Calculated results with some random noise added

| crystal | space group | system | functional | remark | E_mig for 3D diffusion [eV] |
|---|---|---|---|---|---|
| zircon-type O4SiZr | I4_1/amd | vacancy-assisted diffusion of substitutional fluorine on oxygen sites, +3 charge state | approximate DFT (r2SCAN) | The r2SCAN search in 324 sites also met a path whose top is at only about 2.3 eV | 3.01 |